# Machine-learning estimates for materials that may not exist (not simulated directly)

Crystal  Symmetry  System  Functional  Remark  Result
amorphous K29Si25Zr23B23 oxide  -  -  ML-r2SCAN+rVV10  a learned potential made the glass  Young's modulus 45 GPa
Cu1 Si1 Ti1  Pnma, no. 62  (001) surface plane  ML-r2SCAN meta-GGA  -  work function 4.5 eV
Hf2 O24 P6 Ra3 Sn1  P2₁, no. 4  Sb-for-Sn substitution  ML-HSE06 hybrid DFT  further charges may be stable  transition level above valence band (0/-1) 3.8 eV
Ba4 O1 P3 Rb1  I4/mcm, no. 140  -  ML-r2SCAN, quasi-harmonic to first order  -  mean linear thermal expansion at 300 K by r2SCAN 19 10⁻⁶/K
(Mo,Mg)Ox-inserted amorphous SiO₂/HfO₂ (inserted cations: 75% Mo, 25% Mg)  -  -  ML-r2SCAN meta-GGA  a learned potential made the glass; this method failed a lab check; the HfO2 is largely crystalline  threshold shift -0.25 V
Ac1 As2 K1 Li2  P2₁/c, no. 14  -  ML-r2SCAN+rVV10  -  energy of formation -1.1 eV per atom
Ge2 In3 La3 Ni1  P-62m, no. 189  -  ML-r2SCAN meta-GGA  -  bulk modulus 69 GPa
La3MgAlS7  P63  -  ML-r2SCAN meta-GGA  -  mean electron mass 1.5 electron masses
F4 Rb2 Sn1  Pnma, no. 62  -  ML-r2SCAN, quasi-harmonic to first order  -  mean linear thermal expansion at 300 K by r2SCAN 32 10⁻⁶/K
Cl4 Cs2 Sn1  Pnma, no. 62  -  ML-r2SCAN+U+rVV10  -  mean electron mass 1.2 electron masses
monolayer BiOCl on TiN(100)  -  -  ML-r2SCAN+rVV10 with HSE06 band edges  this method failed a lab check  electron barrier -0.6 eV
Bi2 Se5 Sr2  P-3m1, no. 164  (0001) surface plane  an ML model of the study of adsorption in HSE06 (starting from r2SCAN+rVV10's structures)  -  adsorption energy of CO by HSE06 0.0 eV
melt-quenched amorphous Zn0.48Sn0.29Al0.15W0.08O1.52  -  -  ML-r2SCAN+rVV10  a learned potential made the glass  Young's modulus 108 GPa
Bi1 Sb7 Te12  C2/m, no. 12  Sn-for-Bi substitution  ML-HSE06 hybrid DFT  further charges may be stable  transition level above valence band (0/-1) 0.0 eV
LaNi₃/BP(001)  -  -  ML-r2SCAN meta-GGA  -  interface energy -0.2 J/m²
tetragonal PbTiO₃(100) grown on tetragonal PtS(110)  -  -  ML-r2SCAN+rVV10 with HSE06 band edges  -  valence offset (film less substrate) -1.2 eV
Ti  P63/mmc  dilute V solute  ML-r2SCAN meta-GGA  -  heat of solution from its element 0.5 eV
monolayer MoS2 on TaS2  -  -  ML-r2SCAN+rVV10  -  unrelaxed work of separation 0.3 J/m²
a-Si-C-H (14 at.% C and 9 at.% H, balance Si, mass density 2.440 g cm⁻³)  -  -  ML-r2SCAN+rVV10  a learned potential made the glass  formation energy 0.2 eV/atom
Cu3 Mg11 Mo2 N14 Ta1  C2, no. 5  -  ML-r2SCAN meta-GGA  -  bulk modulus 130 GPa
a-In₀.₄₉Al₀.₃₇Ca₀.₁₄O₁.₄₃  -  -  ML-r2SCAN+rVV10  a learned potential made the glass  Young's modulus 109 GPa
B1 Ir4 Y8  Fd-3m, no. 227  neutral B-site vacancy, B-rich conditions  ML-r2SCAN meta-GGA  -  defect formation energy 0.4 eV
As4 O6  P2₁/m, no. 11  (10-2) surface plane  ML-r2SCAN+rVV10  -  surface energy 0.1 J/m²
Ir2 Sn1  Fm-3m, no. 225  (110) surface plane  ML-r2SCAN meta-GGA  -  work function 4.8 eV
a-Hf₀.₈₅Ca₀.₁₅O₁.₈₅  -  -  ML-r2SCAN with HSE06's shift  a learned potential made the glass; this method failed a lab check  predicted Tauc gap 5.5 eV
a-Al₀.₀₉Ga₀.₀₅Ge₀.₁Te₀.₇₆  -  -  an ML model of a learned potential  -  density 5.3 g/cm³
a-Sr₀.₃₃Ta₀.₂₈Mg₀.₂₆Si₀.₁₃O₁.₅₅  -  -  ML-r2SCAN meta-GGA  a learned potential made the glass  predicted gap with tail states 4.1 eV
Al0.1875Ga0.8125Sb/In0.1875Ga0.8125Sb on InP(001)  -  -  ML-HSE06+SOC  this method failed a lab check  hole barrier from the first layer into the second -0.2 eV
Al1 Sn5 Y1  P4/mmm, no. 123  -  ML-r2SCAN meta-GGA  -  predicted band gap 0.0 eV
C₃H₈NO₅P  P2₁/c, no. 14  -  ML-PBE0  -  static permittivity 4.3
Al2 Sn2 Sr3  Immm, no. 71  (110) surface plane  ML-r2SCAN meta-GGA  -  work function 3.2 eV
N4 Pb1 Si1 Zn2  I-4, no. 82  Pb-site vacancy, Δμ at the growth limit of lowest defect ΔHf  ML-r2SCAN with HSE06 band edges  further charges may be stable  formation energy with Fermi level in mid gap 4.7 eV